Machine-learning estimates for known or invented materials (not first-principles results)

With ML-r2SCAN+rVV10, we obtain for HgTlCl5 [P63cm] a mass per unit volume of 5.0 g/cc.